Neural-network predictions for possibly hypothetical materials:

With ML-r2SCAN+rVV10 with HSE06 band edges, we obtain for Ru(0001) on LaInO3(010) (orthorhombic perovskite structure) an n-type barrier height of 1.85 eV.
Calculations on Be2TiO4 (P21/c) with ML-DFT-r2SCAN yield a mean κ_lat at 300 K with no phonon–isotope scattering (r2SCAN phonon BTE) of 17.5 W/(m K).
Calculations on Li(110) on BaF2(111) (fluorite structure) with ML-r2SCAN+rVV10 (remark: this method failed a lab check) yield an interfacial work of separation of 0.49 J/m^2.
Calculations on a Rh contact on AlN(000-1) with ML-DFT-r2SCAN yield an interfacial energy σ of 2.28 J/m^2.
With ML-r2SCAN+rVV10, we obtain for monoclinic TaSb2(20-1) grown on orthorhombic MgTe2O5(010) (remark: this method failed a lab check) an interfacial work of separation of 0.63 J/m^2.
With ML-r2SCAN+rVV10 with HSE06 band edges, we obtain for a cubic Na(100)/orthorhombic MgB4(100) Schottky contact (remark: this method failed a lab check) an n-type barrier height of 0.97 eV.
With ML-r2SCAN+rVV10 with HSE06 band edges, we obtain for the Cl interstitial (Cl_i) in trigonal BeZn2P6 (#145) (in the growth that favours it most) (remark: further charges may be stable) a ΔHf (EF = E_VBM + Eg/2) of 2.66 eV.
Calculations on tetragonal TaPdGa (#139) with ML-DFT-r2SCAN yield a plasma energy of 4.81 eV.
Calculations on a-Si11As12Se77 with ML-r2SCAN+D3 (remark: a learned potential made the glass) yield an energy of formation (E_form) of -0.10 eV/atom.
With ML-r2SCAN+rVV10 with HSE06 band edges, we obtain for a Ga-site vacancy (V_Ga) in tetragonal ordered Ga0.5Al0.5Sb (#115) (in the growth that favours it most) (remark: further charges may be stable) a ΔHf (EF = E_VBM + Eg/2) of 2.05 eV.
With ML-r2SCAN+rVV10 with HSE06 band edges, we obtain for 1L-PbI2 contacted by CoSi2(110) (remark: this method failed a lab check) an n-type barrier height of 0.50 eV.
Calculations on S vacancy in Cu6Cd3As4S12 (R3) (in the growth that favours it most) with ML-r2SCAN with HSE06 band edges (remark: further charges may be stable) yield a ΔHf (EF = E_VBM + Eg/2) of 1.42 eV.
With an ML model of a learned potential, we obtain for a-(SiO2)0.514(MgO)0.369(Al2O3)0.117 a mass density of 2.57 g/cm^3.
Calculations on Zn3Mn2O8 (R-3m) with ML-r2SCAN+U yield a hole mass of 2.70 m_e.
With an ML model of a dielectric-dependent hybrid with spin–orbit coupling, we obtain for β-Al1.25In0.5Ga0.25O3/β-Al0.25In0.25Ga1.5O3 on β-Ga2O3(001) (remark: this method failed a lab check) a VBM of the first layer relative to the second layer of -0.14 eV.
Calculations on the interface of InAlAs (87.5% In) with CdS grown on InP(001) with ML-HSE06 with spin–orbit coupling (remark: this method failed a lab check) yield a VBM of the first layer relative to the second layer of 1.41 eV.
Calculations on orthorhombic Y8Mg3AlRu8 (#65) with ML-DFT-r2SCAN yield a B0 of 91 GPa.
With ML-DFT-r2SCAN, we obtain for cubic NbPtB (#216) (temperature: 300) a mean κ_lat at 300 K with no phonon–isotope scattering (r2SCAN phonon BTE) of 53 W/(m K).
Calculations on a neutral Y-site vacancy (V_Y) in orthorhombic Y4ZrGa7Rh3 (#36) (Y-rich) with ML-DFT-PBEsol yield a formation enthalpy of 3.48 eV.
With ML-DFT-r2SCAN, we obtain for the (201) surface of FeHf2Se4 (C2/m) an E_vac − EF of 4.38 eV.
Calculations on tetragonal Mg4PdZn3 (#123) with ML-DFT-r2SCAN yield a plasma energy of 7.33 eV.
With ML-r2SCAN+rVV10, we obtain for the tetragonal MnCd2BAs4(110) surface (#82) a specific surface energy of 0.68 J/m^2.
With ML-DFT-r2SCAN, we obtain for the orthorhombic Ni2Ga2O5(110) surface (#17) (from the bulk band edges) a valence band maximum below the vacuum level of 5.85 eV.
With ML-r2SCAN+rVV10 with HSE06 band edges, we obtain for a rhombohedral AlF3(0001)/hexagonal ZnO(0001)A junction a VBM of the film relative to the substrate of -3.85 eV.
Calculations on amorphous Ga74La17Cr9 oxide with ML-r2SCAN+rVV10 (remark: a learned potential made the glass) yield an E of 97 GPa.
Calculations on V3B2 on AlGaSb2(001) with ML-r2SCAN with HSE06 band edges (remark: this method failed a lab check) yield an n-type barrier height of 0.54 eV.
Calculations on two-layer V2CS2 with ML-r2SCAN+rVV10 (remark: this method failed a lab check) yield a work of adhesion of 0.401 J/m^2.
With ML-DFT-r2SCAN, we obtain for the hexagonal Ta2Ga2C(11-22) surface (#194) a specific surface energy of 1.89 J/m^2.
Calculations on Ni with Cr in solid solution (750 K) with ML-DFT-r2SCAN yield a Gibbs energy of GB segregation of -0.18 eV.
With ML-DFT-HSE06, we obtain for BaSc2Ga2S3O15 (P212121) an electronic part of the relative permittivity (εel) of 2.88.
Calculations on a-Ga21Ge23Te56 with ML-r2SCAN with HSE06's shift (remark: a learned potential made the glass; this method failed a lab check) yield a predicted optical gap E_opt from Tauc extrapolation of 0.70 eV.
Calculations on VC10As2H8F3 (I222) with ML-r2SCAN+rVV10 yield an average electron effective mass of 9.1 m_e.